Approximate values from a learned model for materials that may not exist (not first-principles results).

We ran ML-r2SCAN+rVV10 on I4/mmm Sr4As2O(001) on a P-6m2 WC(10-11) substrate (remark: this method failed a lab check) and found that its W_sep is 1.79 J/m². We ran ML-r2SCAN+rVV10 on P3121 Se(10-10) on C2/c BiVO4(010) (remark: this method failed a lab check) and found that its W_sep is 0.33 J/m². We ran ML-r2SCAN+rVV10 on Fm-3m LuN(100) on a Cmcm InI(010) substrate (remark: this method failed a lab check) and found that its W_sep is 0.57 J/m². When P6/mmm NdGa2(10-12) on an I4/mmm Cs2HgO2(001) substrate is calculated with ML-r2SCAN+rVV10 (remark: this method failed a lab check), the W_sep is 1.06 J/m². When R-3m GeSb2Te4(0001) on a Pm-3m NiAl(110) substrate is calculated with ML-r2SCAN+rVV10 (remark: this method failed a lab check), the W_sep is 0.89 J/m². We ran ML-r2SCAN+rVV10 on Fm-3m HfO2(110) on a Pnma YF3(010) substrate (remark: this method failed a lab check) and found that its W_sep is 1.25 J/m². When Fm-3m CaF2(111) on a Pnma Pt2Ge3(100) substrate, coincidence cell 2 is calculated with ML-r2SCAN+rVV10 (remark: this method failed a lab check), the W_sep is 0.46 J/m². When Pm-3m FeCo(110) on F-43m ZnTe(110) is calculated with ML-r2SCAN+rVV10 (remark: this method failed a lab check), the W_sep is 1.67 J/m². When Pm-3n Mo3Si(100) on a Fm-3m Cu(111) substrate, coincidence cell 2 is calculated with ML-r2SCAN+rVV10 (remark: this method failed a lab check), the W_sep is 3.59 J/m². When C2/c Cu6Sn5(001) on Cmme Pb2OClF(001) is calculated with ML-r2SCAN+rVV10 (remark: this method failed a lab check), the W_sep is 0.62 J/m². We ran ML-r2SCAN+rVV10 on P-62m Pd2Si(10-10) on a Cmc21 Si2N2O(110) substrate (remark: this method failed a lab check) and found that its W_sep is 2.01 J/m². We ran ML-r2SCAN+rVV10 on Cmc21 Si2N2O(110) on Cmcm CrB(010), fit 4 (remark: this method failed a lab check) and found that its W_sep is 3.12 J/m².